Values estimated by a neural network for known or invented materials

With ML-DFT-r2SCAN, we obtain for Au3La2Si4Zn [P-4m2] a ρ × λ (worst axis) of 48.4 ×10⁻¹⁶ Ω m².

With ML-DFT-r2SCAN, we obtain for Mn5Mo10Ru2SbV18 [Immm] a ρ × λ (worst axis) of 23.6 ×10⁻¹⁶ Ω m².